Q: What does ML-HSE06 + spin-orbit coupling give for the interface of Si₁₋ₓGeₓ (x = 0.9375) with Zn₀.₃₁₂₅Mg₀.₆₈₇₅S₀.₅Se₀.₅ grown on GaAs(110) (remark: this method failed a lab check)?
A: The conduction band offset of Zn₀.₃₁₂₅Mg₀.₆₈₇₅S₀.₅Se₀.₅ with respect to Si₀.₀₆₂₅Ge₀.₉₃₇₅ is 0.26 eV.